Surrogate-model predictions

Calculations on P-4m2 InGaAs2(100) [zincblende (110)] on Pnma PrScO3(001) with ML-predicted r2SCAN+rVV10 yield a W_sep of 1.3 J m⁻². Calculations on C2/m MgV2O6(001) on P42/mnm ZnF2(100) with ML-predicted r2SCAN+rVV10 yield a W_sep of 0.8 J m⁻². With ML-predicted r2SCAN+rVV10, we obtain for cubic Nb₃Ge (100) on top of B2 TbZn (110) a W_sep of 3.1 J m⁻². With ML-predicted r2SCAN+rVV10, we obtain for I-42d ZnSnSb2(110) on Fm-3m KCl(100) a W_sep of 0.2 J m⁻².